These calculated values have been blurred a little, so none is exact

Ca on Hf's site next to interstitial Li in monoclinic HfO2 [P21/c] was studied in approximate HSE06 (remark: the host may rearrange around Ca_Hf–Li_i(+1)), where its (+1/-1) defect level above the top of the valence band equals 0.95 eV.